Estimates for ideal, clean interfaces

Formula	Method	Remark	Work of separation [J/m²]
monoclinic HfTe3(001) deposited on CaCu5-type ThIr5(11-21)	estimated r2SCAN+rVV10	-	1.84
tetragonal Pb2ZrTiO6(100) [perovskite (110)] deposited on tetragonal LaOF(100)	estimated r2SCAN+rVV10	-	1.43
Pm-3n Nb3Au(111) on F-43m ZnS(111)B	estimated r2SCAN+rVV10	this method failed a lab check: work of separation	2.38
tetragonal Mo5Si3(100) deposited on hexagonal LaZn5(11-21)	estimated r2SCAN+rVV10	-	3.54
cubic YH2(111) deposited on hexagonal BaAg5(10-10)	estimated r2SCAN+rVV10	-	1.29
monoclinic LuNbO4(22-1) deposited on rhombohedral Sb2Te3(0001)	estimated r2SCAN+rVV10	-	0.38
hexagonal LaZn5(10-10) deposited on orthorhombic MgTi2O5(110)	estimated r2SCAN+rVV10	this method failed a lab check: work of separation	1.72
cubic Co2MnSi(111) deposited on orthorhombic InI(010)	estimated r2SCAN+rVV10	this method failed a lab check: work of separation	1.71
P42/mnm MoO2(100) on P63mc CdS(0001)A	estimated r2SCAN+rVV10	this method failed a lab check: work of separation	0.81
Pnma BaSi2O5(100) on P-3m1 BaMg2As2(0001)	estimated r2SCAN+rVV10	-	0.69
CsCl-type YbIn(110) deposited on monoclinic InGa3N4(010) [wurtzite (11-20)]	estimated r2SCAN+rVV10	this method failed a lab check: work of separation	1.95
Fm-3m NdSe(100) on Pm-3m BaSnO3(110)	estimated r2SCAN+rVV10	this method failed a lab check: work of separation	2.24